According to ML-DFT (r2SCAN), NiCu4Zn intermetallic (Cmmm) has an interband imaginary permittivity ε″ at 5 eV of 6.08.
At the ML-DFT (r2SCAN) level, the strontium nickel tin nitride Sr2Ni2Sn2N (C2/m) shows an interband imaginary permittivity ε″ at 5 eV of 5.72.
At the ML-DFT (r2SCAN) level, the scandium gold germanide Sc2AuGe (P4/mmm) shows an interband imaginary permittivity ε″ at 5 eV of 9.3.
According to ML-r2SCAN+rVV10, Ag3TeS4 (I-42m) has an interband imaginary permittivity ε″ at 5 eV of 4.82.
At the ML-DFT (r2SCAN) level, CaZnAl (C2/m) shows an interband imaginary permittivity ε″ at 5 eV of 4.64.
According to ML-DFT (r2SCAN), the vanadium nitride V2N (Cmme) has an interband imaginary permittivity ε″ at 5 eV of 8.9.
According to ML-DFT (r2SCAN), Sr2Ca4Al4Zn8Ni3Rh3 (Cmm2) has an interband imaginary permittivity ε″ at 5 eV of 4.36.
According to ML-DFT (r2SCAN), the lanthanum tin arsenide La5Sn3As (P63/mcm) has an interband imaginary permittivity ε″ at 5 eV of 9.0.